| crystal | method | remark | work of separation W_sep [J m-2] |
|---|---|---|---|
| Fm-3m PbSe(100)/R-3c Al2O3(01-12) interface | ML-r2SCAN+rVV10 | this method failed a lab check | 0.63 |
| I4/mmm Sr4As2O(001) on R-3m Ba3Nb2O8(01-12) | ML-r2SCAN+rVV10 | this method failed a lab check | 0.82 |